# Values estimated by a neural network for materials that may not exist (not first-principles results)

Cd2HgTe3 [Cmc21], Li-on-Hg substitution (Li_Hg) by ML-DD-RSH-CAM (remark: further charges may be stable) -> ε(0/−) − Ev 0.01 eV
a-In0.62B0.38Ox by ML-r2SCAN+rVV10 (remark: a learned potential made the glass) -> density 5.51 g/cm³
amorphous Co50Sc36Al14 oxide by ML-r2SCAN+rVV10 (remark: a learned potential made the glass) -> tensile modulus 121 GPa
LuTiTaN4 [P21/c] by ML-r2SCAN meta-GGA -> formation energy per atom -1.63 eV per atom
Bi21Sn7In14Sr3P [P21/m] by ML-r2SCAN+rVV10 -> plasma frequency ωp 1.99 eV
ordered Na0.75Li0.25FeO3 [R-3], H in an interstitial position (H_i) by an ML model of the study of a defect (r2SCAN, against HSE06's band edges) (remark: further charges may be stable) -> E_form (mid-gap Fermi level, growth conditions favoring the defect) -0.07 eV
AlxGa1−xSb (x = 0.6875)/InAs1−xPx (x = 0.375) heterostructure grown on InSb(001) by ML-HSE06 + SOC (remark: this method failed a lab check) -> CBO (InAs0.625P0.375 relative to Al0.6875Ga0.3125Sb) -1.13 eV
RbYS2(0001) (R-3m)/La2Zr2O7(110) (Fd-3m), coincidence cell 2 by ML-r2SCAN+rVV10 (remark: this method failed a lab check) -> work of separation per unit area 0.58 J m⁻²
Pt5Si2 (111) surface [C2/c] by ML-RPBE -> RPBE Ead(CO) -1.31 eV
W3Y2Ba6O18 [R-3m], for T = 300 K by ML-r2SCAN meta-GGA -> phonon thermal conductivity of the isotopically pure crystal 1.84 W/(m·K)
AgLiSe2 (11-1) surface [C2/m] by ML-r2SCAN+rVV10 -> E_vac − EF 5.28 eV
RbLiTiS3 [C2/c] by ML-HSE06 hybrid DFT -> predicted band gap 2.09 eV
GaLi3O3 [P-31c] by ML-HSE06 hybrid DFT -> predicted band gap 5.53 eV
In0.3125Ga0.6875P/GaP0.5625Sb0.4375 on In0.36Ga0.64As(001) by ML-HSE06 + SOC (remark: this method failed a lab check) -> VBO (In0.3125Ga0.6875P relative to GaP0.5625Sb0.4375) -0.46 eV
SrPtBi [F-43m] by ML-r2SCAN+rVV10 -> predicted band gap 0.00 eV
YxBi1−xScO3 (x = 0.5)/SrZrxTi1−xO3 (x = 0.25) heterostructure grown on GdScO3(001) by an ML model of a dielectric-dependent hybrid + SOC (remark: this method failed a lab check) -> CBO (SrZr0.25Ti0.75O3 relative to Y0.5Bi0.5ScO3) -1.40 eV